Neural-network predictions for possibly hypothetical materials

Calculations on a zirconium disilicide (001)/AlInN₂(010) [wurtzite (10-10)] stack with ML-r²SCAN+rVV10 with HSE06 band edges (remark: this method failed a lab check) yield an n-type Schottky barrier of 0.31 eV.
With ML-r²SCAN+rVV10 with HSE06 band edges, we obtain for a ZrMo₂(111)/magnesium bismuthate (101) stack (remark: this method failed a lab check) an n-type Schottky barrier of -0.95 eV.
With ML-r²SCAN+rVV10 with HSE06 band edges, we obtain for a δ-NbN(100)/magnesium germanium arsenide (001) stack (remark: this method failed a lab check) an n-type Schottky barrier of 1.16 eV.
Calculations on a Pm(0001)/copper aluminum disulfide (101) stack with ML-r²SCAN+rVV10 with HSE06 band edges (remark: this method failed a lab check; 4f levels left out) yield an n-type Schottky barrier of 1.11 eV.
Calculations on a Nb₃B₄(001)/barium stannate (100) stack, coincidence cell 2 with ML-r²SCAN+rVV10 with HSE06 band edges (remark: this method failed a lab check) yield an n-type Schottky barrier of -0.76 eV.
Calculations on P-3m1 HfTe2(0001) on R-3m SrNiF6(11-20) with ML-r²SCAN+rVV10 with HSE06 band edges (remark: this method failed a lab check) yield an n-type Schottky barrier of 0.50 eV.
Calculations on a PrMg₂(110)/KDyS₂(0001) stack with ML-r²SCAN+rVV10 with HSE06 band edges (remark: this method failed a lab check; 4f levels left out) yield an n-type Schottky barrier of 1.64 eV.
Calculations on a fcc cobalt(111)/rhombohedral lanthanum aluminate (112̄0) stack with ML-r²SCAN+rVV10 with HSE06 band edges (remark: this method failed a lab check) yield an n-type Schottky barrier of 1.46 eV.